Machine-learning estimates, not calculations

At the surrogate r2SCAN+rVV10 level, TaRu(101) grown on tetragonal molybdenum dioxide (101) shows a work of separation of 3.2 J/m².

According to surrogate r2SCAN+rVV10, niobium-tin(100) grown on zirconium monogermanide (110) has a work of separation of 3.53 J/m².

According to surrogate r2SCAN+rVV10, Fm-3m Rh(111) on C2/c VS4(11-1) (remark: this method failed a lab check: work of separation) has a work of separation of 1.99 J/m².

At the surrogate r2SCAN+rVV10 level, copper dialuminide (110) grown on titanium digermanide (111) shows a work of separation of 1.97 J/m².

At the surrogate r2SCAN+rVV10 level, radium(110) grown on TiRu(111) shows a work of separation of 2.06 J/m².

According to surrogate r2SCAN+rVV10, Bi<sub>4</sub>Se<sub>3</sub>(0001) grown on zinc metatitanate (0001) (remark: this method failed a lab check: work of separation) has a work of separation of 0.49 J/m².

According to surrogate r2SCAN+rVV10, zirconium tritelluride (10-1) grown on dititanium nitride (111) has a work of separation of 2.48 J/m².

According to surrogate r2SCAN+rVV10, AlTi<sub>4</sub>N<sub>3</sub>(0001) grown on gallium germanium telluride (0001) (remark: this method failed a lab check: work of separation) has a work of separation of 1.53 J/m².

According to surrogate r2SCAN+rVV10, Pb(001) on In2O3(11−20) (corundum structure) (remark: this method failed a lab check: a work of adhesion's change between two substrates) has a work of separation of 0.76 J/m².

At the surrogate r2SCAN+rVV10 level, Gd<sub>3</sub>NbO<sub>7</sub>(100) grown on zinc telluride (110) shows a work of separation of 0.97 J/m².

According to surrogate r2SCAN+rVV10, R-3m PdCoO2(01-12) on P-3m1 SrZn2P2(0001) (remark: this method failed a lab check: work of separation) has a work of separation of 0.93 J/m².

According to surrogate r2SCAN+rVV10, the vanadium(110)/lanthanum gallate (010) interface (remark: this method failed a lab check: a work of adhesion's change between two substrates) has a work of separation of 4.13 J/m².

At the surrogate r2SCAN+rVV10 level, Co<sub>2</sub>MnAl(100) grown on cesium(100) shows a work of separation of 1.05 J/m².

According to surrogate r2SCAN+rVV10, Ba<sub>3</sub>As<sub>14</sub>(010) grown on uranium trioxide (110) has a work of separation of 0.64 J/m².

According to surrogate r2SCAN+rVV10, the titanium(0001)/strontium fluoride (110) interface (remark: this method failed a lab check: a work of adhesion's change between two substrates) has a work of separation of 0.87 J/m².

At the surrogate r2SCAN+rVV10 level, tantalum(100) grown on dimolybdenum nitride (001) shows a work of separation of 4.12 J/m².

At the surrogate r2SCAN+rVV10 level, AgMg(110) on ZnF2(110) (rutile structure) (remark: this method failed a lab check: a work of adhesion's change between two substrates) shows a work of separation of 1.05 J/m².

At the surrogate r2SCAN+rVV10 level, C2/m CuAl(001) on I-42d AgGaS2(101) (remark: this method failed a lab check: work of separation) shows a work of separation of 1.5 J/m².

According to surrogate r2SCAN+rVV10, MnGa(001) grown on SrAg<sub>5</sub>(0001) has a work of separation of 2.36 J/m².

At the surrogate r2SCAN+rVV10 level, lanthanum tristannide (110) grown on AgLaOS(102) (remark: this method failed a lab check: work of separation) shows a work of separation of 1.18 J/m².

According to surrogate r2SCAN+rVV10, tetragonal yttrium disilicide (001) grown on SrTl(100) has a work of separation of 1.9 J/m².

According to surrogate r2SCAN+rVV10, Fm-3m CaO(100) on Cm AlGa3N4(010) [wurtzite (11-20)] has a work of separation of 0.94 J/m².

At the surrogate r2SCAN+rVV10 level, SiC<sub>2</sub>N<sub>4</sub>(111) grown on sodium sulfide (111) shows a work of separation of 1.09 J/m².

According to surrogate r2SCAN+rVV10, PrHg(100) grown on Gd<sub>3</sub>BiO<sub>3</sub>(100) (remark: this method failed a lab check: work of separation) has a work of separation of 2.08 J/m².